A machine-learned model estimated all of the following values to approximate the stated functional; they are not calculations or measurements. Some random noise has been added.

This section concerns a layer of CuAu(101) on a substrate of TaN(110) (rock salt structure) with H impurities at 6.1e14 cm⁻² sandwiched between them (remark: this method has passed no lab check, and failed one on pairs that react), whose work of separation after relaxation in ML-r2SCAN+rVV10 is about 1.1 J/m².
For Mo(110) bonded to TaN-ended ε-Fe2N-type Ta2N(11-21) with Si at a coverage of 0.31 ML in between (remark: this method has passed no lab check, and failed one on pairs that react), the ML-r2SCAN+rVV10 interfacial work of separation (both surfaces relaxed, impurity retained by the one that binds it more strongly) is 3.58 J/m2.
For reference, the ML-r2SCAN relaxed work of adhesion for the interface between Bi(0001) and rhombohedral oxyfluoride-type YOF(0001) containing 4.5 atoms of H per square nanometre (remark: not checked against measurements) is 0.04 J/m2.
Evaluating the impurity-modified work of separation for W(110) on B-ended HfB2(0001) (aluminium diboride structure) with 5.9 S atoms per square nanometre between them (remark: not checked against measurements) with ML-r2SCAN gives 0.2 J/m2.
Method: ML-r2SCAN; property: interfacial work of separation (both surfaces relaxed, impurity retained by the one that binds it more strongly); structure: Pd(111) on polar orthorhombic hafnia-type ZrO2(210) with Cl at an areal density of 6.0 nm^-2 between them (remark: not checked against measurements); value: 0.22 J/m2.
The ML-r2SCAN+rVV10 relaxed work of adhesion for an overlayer of Sn(100) on rock salt-type NbN(001) with O at a dose of 6.2e14 cm^-2 at the buried interface (remark: this method has passed no lab check, and failed one on pairs that react) is about 0.8 J/m2.
